Estimated by a model fitted to DFT

We ran ML-estimated HSE06 on the Zr–Mn complex (Zr_Hf–Mn_i) in monoclinic hafnia [No. 14] and found that its binding energy (positive if they attract) (between neutral defects) is 0.08 eV.
We ran estimated HSE06 on the C–Ti complex (C_Si–Ti_Si) in 4H-silicon carbide [No. 186] and found that its binding energy (positive if they attract) (Fermi level at mid-gap) is 0.07 eV.
When the Na–F complex (Na_Si–F_i) in low quartz (silica) is calculated with ML-estimated HSE06, the binding energy (positive if they attract) (Fermi level at mid-gap) is 0.35 eV.
We ran ML-predicted HSE06 on P on Si's site next to interstitial Cr in diamond cubic Si [Fd-3m] (remark: shallow levels aren't counted) and found that its transition level above valence band (+1/0) is 1.11 eV.
When the B–S complex (B_Si–S_N) in β-silicon nitride is calculated with ML-HSE06, the binding energy (positive if they attract) (Fermi level at the conduction band's bottom) is -0.14 eV.
When the S–vacancy complex (S_N–V_N) in sinoite (disilicon dinitride oxide) is calculated with surrogate HSE06, the binding energy (positive if they attract) (S_N(+1) + v_N(+1) → S_N–v_N(+2)) is -0.44 eV.
We ran ML-HSE06 on the Mg–Se complex (Mg_Ga–Se_N) in gallium nitride and found that its binding energy (positive if they attract) (Fermi level at the conduction band's bottom) is 0.62 eV.
We ran estimated HSE06 on the Ta–C complex (Ta_In–C_i) in indium phosphide and found that its binding energy (positive if they attract) (Ta_In(0) + C_i(0) → Ta_In–C_i(0)) is 1.34 eV.
We ran ML-predicted HSE06 on the Be–Fe complex (Be_Al–Fe_i) in aluminum nitride and found that its binding energy (positive if they attract) (Be_Al(0) + Fe_i(+3) → Be_Al–Fe_i(+3)) is 1.59 eV.
When the Ga–N complex (Ga_Mg–N_i) in magnesium oxide is calculated with ML-estimated HSE06 (remark: shallow levels aren't counted), the transition level above valence band (+2/+1) is 1.79 eV.
When the Al–Sb complex (Al_Zr–Sb_Zr) in HZO [No. 7] (atomically ordered alloy) is calculated with ML-estimated HSE06, the binding energy (positive if they attract) (Fermi level at mid-gap) is 0.37 eV.
When the Ba–Te complex (Ba_Al–Te_O) in theta-aluminum oxide is calculated with ML-HSE06 (remark: shallow levels aren't counted), the transition level below conduction band (+4/+3) is 6.19 eV.
We ran surrogate HSE06 on Ni on In's site next to a vacancy of In in CuAu-I ordered InGaAs2 [P-4m2] (an ordered alloy) (remark: shallow levels aren't counted) and found that its transition level above valence band (-1/-2) is 0.42 eV.
We ran estimated HSE06 on the F–Ge complex (F_S–Ge_Mo) in molybdenite (molybdenum disulphide) [No. 194] and found that its binding energy (positive if they attract) (F_S(0) + Ge_Mo(-2) → F_S–Ge_Mo(-2)) is 0.67 eV.
We ran surrogate HSE06 on the Te–Ti complex (Te_O–Ti_Ge) in quartz-type germania and found that its binding energy (positive if they attract) (Te_O(+3) + Ti_Ge(+1) → Te_O–Ti_Ge(+4)) is 1.43 eV.
When S migration by the vacancy mechanism in CaF2 [Fm-3m] (fluorite-type, on F's site, paired with a vacancy of F, charge -2) is calculated with ML-r2SCAN, the migration barrier is 3.04 eV.